Crystal; Functional; Remark; Result
a-Si-Al-O-N (cation ratio Si:Al = 80:20, N/(N+O) = 0.11); ML-r2SCAN+rVV10; a learned potential made the glass; density 2.4 g/cm³
rhombohedral LiRhO2(10-14) on a hexagonal Hf2S(0001) substrate; ML-r2SCAN+rVV10; this method failed a lab check; work of separation 4.9 J/m²